Values estimated by a neural network for known or invented materials (not first-principles results)

[ML-r2SCAN with spin–orbit coupling] BaCuAs2O7 (space group P21/c): valence spin splitting coefficient α = 0.000 eV Å